Output of a DFT surrogate for real and hypothetical materials (not calculations):

ML-r2SCAN+rVV10 with HSE06 band edges predicts that cubic Cu3NbSe4(110) covered by cubic AgCl(100) has a hole barrier from the film into the substrate of -0.77 eV.

ML-r2SCAN+rVV10 with HSE06 band edges predicts that rhombohedral InF3(01-12) covered by hexagonal WS2(0001) has a hole barrier from the film into the substrate of 5.40 eV.

ML-r2SCAN+rVV10 with HSE06 band edges gives tetragonal WO3(001) covered by hexagonal MoS2(0001) a hole barrier from the film into the substrate of 1.87 eV.

ML-r2SCAN+rVV10 with HSE06 band edges gives rhombohedral KLuS2(10-14) covered by anti-Ruddlesden-Popper Ca4P2O(001) a hole barrier from the film into the substrate of 1.31 eV.

ML-r2SCAN+rVV10 with HSE06 band edges gives tetragonal Ba3SiO5(112) covered by hexagonal InGaO3(11-20) a hole barrier from the film into the substrate of -1.72 eV.

ML-r2SCAN+rVV10 with HSE06 band edges predicts that cubic KCl(110) covered by cubic BaF2(110), fit 2 has a hole barrier from the film into the substrate of -2.01 eV.

ML-r2SCAN+rVV10 with HSE06 band edges gives Fm-3m PbTe(100) on F-43m YPdAs(100) a hole barrier from the film into the substrate of -0.95 eV.

ML-r2SCAN+rVV10 with HSE06 band edges gives rhombohedral Rb2O(10-14) covered by PbFCl-type LaSF(001) a hole barrier from the film into the substrate of -1.93 eV.

ML-r2SCAN+rVV10 with HSE06 band edges gives rhombohedral YOF(0001) covered by rhombohedral KLuS2(10-11) a hole barrier from the film into the substrate of 2.45 eV.

ML-r2SCAN+rVV10 with HSE06 band edges predicts that kesterite Cu2ZnSnS4(100) covered by ilmenite-type CaSnO3(10-14) has a hole barrier from the film into the substrate of -2.83 eV.

ML-r2SCAN+rVV10 with HSE06 band edges predicts that I41/amd ScPO4(110) on P63mc BeO(0001)A has a hole barrier from the film into the substrate of -0.25 eV.

ML-r2SCAN+rVV10 with HSE06 band edges gives rhombohedral CaCN2(01-12) covered by cubic CaS(100) a hole barrier from the film into the substrate of 0.48 eV.

ML-r2SCAN+rVV10 with HSE06 band edges predicts that cubic GeTe(110) covered by cubic TiCoSb(110), fit 4 has a hole barrier from the film into the substrate of -0.83 eV.

ML-r2SCAN+rVV10 with HSE06 band edges gives orthorhombic BaI2(001) covered by tetragonal Sr3Ti2O7(001) a hole barrier from the film into the substrate of -0.19 eV.

ML-r2SCAN+rVV10 with HSE06 band edges predicts that Pna21 ZnGeN2(010) on P63/m Si3N4(10-10), fit 2 has a hole barrier from the film into the substrate of -0.13 eV.

ML-r2SCAN+rVV10 with HSE06 band edges gives cubic SiGe(110) covered by rhombohedral CaCN2(01-12) a hole barrier from the film into the substrate of -2.97 eV.